Estimates, from a fitted model

# ML-estimated band-gap energy [eV]; ML-estimated Debye temperature [kelvin]
Ba2Sb2S3O2 (#14): 2.44 210
CsPd: 1.75 110
KRhO2: 1.85 440
Nb2CrSe4BrO10: 2.17 280
SrSe0.08S0.92: 4.12 320
Fe0.54Y0.46OF: 2.59 490
Sr(AlS2)2: 4.96 340
La2OH4: 2.42 360
BaCr4S7: 1.11 350
Te0.3Se0.7O2 (#96): 3.74 240
MgS0.6Te0.4: 3.61 270
Si2TeMo4As6O27: 2.30 330
Na2Cd3(SnS4)2: 2.50 200
LiAlSe2S6: 2.40 220
Pb2O(SeO4): 3.87 200
TeIrS4: 1.38 240
BiMnV0.9I0.1O5 (#2): 1.89 300
RbZrAgS3: 1.82 220
FeBi(MoO3)3: 0.85 410
Mo2Cl2O: 2.07 220
K2La2Sb2Se9: 1.48 180
NdGe6N9 (Cmcm): 2.92 530
Ni7Te6I2O18 (#148): 2.91 290
ErLi5S4: 3.66 420
CsAlZn2O4: 4.57 370
Rb2SnAg2Se4: 1.95 150
Rb4Nb2O11: 3.88 240
BN0.99S0.01: 5.95 1700
BaLaIrS4: 1.51 250
AlIO (P4/nmm): 4.77 240
K2NaSbS4: 2.88 200
MgInAlTe4: 1.92 190